Surrogate-model predictions

{"compound": "zinc-blende GaAs", "space_group": "F-43m", "system": "Be on Ga's site next to Ge on Ga's site", "method": "ML-predicted HSE06", "pairing energy (positive if bound) for neutral pair from neutral constituents [eV]": 1.62}
{"compound": "BN", "space_group": "F-43m", "system": "Lu on B's site next to interstitial Cl", "method": "ML-predicted HSE06", "remark": "shallow levels aren't counted", "transition level ε(1-/0) measured down from the CBM [eV]": 1.7}
{"compound": "corundum (Al2O3)", "system": "(Vac_Al + Na_Al) complex", "method": "surrogate HSE06", "pairing energy (positive if bound) for Fermi energy at mid-gap [eV]": -1.63}
{"compound": "ZrSiO4", "space_group": "I41/amd", "system": "Ca on Si's site next to a vacancy of Si", "method": "estimated HSE06", "pairing energy (positive if bound) for (Ca_Si–Vac_Si) (q = -3) from Ca_Si (q = -2) + Vac_Si (q = -1) [eV]": 0.56}
{"compound": "baddeleyite-type HfO2", "system": "(Hf_i + La_Hf) complex", "method": "ML-HSE06", "remark": "shallow levels aren't counted", "transition level ε(1-/0) measured from the VBM [eV]": 5.03}
{"compound": "zinc-blende InP", "space_group": "F-43m", "system": "W on In's site next to Y on In's site", "method": "estimated HSE06", "remark": "shallow levels aren't counted", "transition level ε(0/1+) measured from the VBM [eV]": 1.29}
{"compound": "α-quartz SiO2", "system": "(Sc_Si + P_Si) complex", "method": "ML-predicted HSE06", "remark": "shallow levels aren't counted", "transition level ε(0/1+) measured from the VBM [eV]": 0.57}
{"compound": "3C-SiC", "space_group": "#216", "system": "migration of the titanium interstitial, neutral charge state", "method": "ML-predicted HSE06", "migration barrier [eV]": 2.12}
{"compound": "CuAu-type In0.5Ga0.5As", "system": "(Ga_As + Fe_In) complex, atomically ordered alloy", "method": "ML-HSE06", "remark": "shallow levels aren't counted", "transition level ε(1-/0) measured from the VBM [eV]": 0.38}
{"compound": "monoclinic Ga2O3", "system": "(Vac_Ga + Vac_Ga) complex", "method": "estimated HSE06", "pairing energy (positive if bound) for (Vac_Ga–Vac_Ga) (q = -5) from Vac_Ga (q = -3) + Vac_Ga (q = -2) [eV]": -0.99}
{"compound": "tetragonal ZrO2", "space_group": "#137", "system": "migration of the silicon interstitial, neutral charge state", "method": "ML-predicted r2SCAN", "migration barrier [eV]": 1.39}
{"compound": "InGaZnO4", "space_group": "P2/m", "system": "B on Zn's site next to Re on Ga's site, an ordered alloy", "method": "estimated HSE06", "pairing energy (positive if bound) for (B_Zn–Re_Ga) (q = +1) from B_Zn (q = +1) + Re_Ga (q = 0) [eV]": 0.3}
{"compound": "zinc-blende Si0.5Ge0.5", "system": "copper in an interstitial position neighboring substitutional vanadium on the germanium site, atomically ordered alloy", "method": "ML-predicted HSE06", "pairing energy (positive if bound) for (vanadium_Ge–Cu_i) (q = +2) from vanadium_Ge (q = +1) + Cu_i (q = +1) [eV]": 0.12}
{"compound": "bixbyite Y2O3", "space_group": "#206", "system": "migration of the chlorine interstitial, 1+ charge state", "method": "estimated r2SCAN", "migration barrier [eV]": 1.66}
{"compound": "zircon-type HfSiO4", "space_group": "#141", "system": "migration of the antimony interstitial, 5+ charge state", "method": "surrogate r2SCAN", "migration barrier [eV]": 2.17}
{"compound": "Si", "system": "(Au_Si + Al_Si) complex", "method": "surrogate HSE06", "remark": "shallow levels aren't counted", "transition level ε(0/1+) measured from the VBM [eV]": 0.13}
{"compound": "beta-Si3N4", "system": "(Nb_Si + C_N) complex", "method": "estimated HSE06", "remark": "shallow levels aren't counted", "transition level ε(1+/2+) measured from the VBM [eV]": 0.44}
{"compound": "anatase (TiO2)", "system": "(N_O + Be_Ti) complex", "method": "estimated HSE06", "remark": "shallow levels aren't counted", "transition level ε(3+/5+) measured from the VBM [eV]": 1.68}
{"compound": "wurtzite AlN", "space_group": "P63mc", "system": "C on Al's site next to a vacancy of Al", "method": "surrogate HSE06", "remark": "shallow levels aren't counted", "transition level ε(0/1+) measured from the VBM [eV]": 1.35}
{"compound": "AlAs", "system": "aluminum-vacancy-assisted migration of aluminum-site lutetium, 3- charge state", "method": "ML-r2SCAN", "migration barrier [eV]": 2.14}
{"compound": "c-In2O3", "system": "(Cl_O + Cl_O) complex", "method": "ML-HSE06", "pairing energy (positive if bound) for neutral pair from neutral constituents [eV]": -0.29}
{"compound": "Ge", "system": "germanium-vacancy-assisted migration of germanium-site silver, 1+ charge state", "method": "ML-estimated HSE06", "migration barrier [eV]": 0.97}
{"compound": "ordered Hf0.5Zr0.5O2", "space_group": "#7", "system": "(La_Zr + Ge_Zr) complex, atomically ordered alloy", "method": "ML-HSE06", "pairing energy (positive if bound) for neutral pair from neutral constituents [eV]": 0.67}
{"compound": "GaN", "system": "(Sn_Ga + Ba_Ga) complex", "method": "estimated HSE06", "pairing energy (positive if bound) for (Ba_Ga–Sn_Ga) (q = +1) from Ba_Ga (q = 0) + Sn_Ga (q = +1) [eV]": 0.14}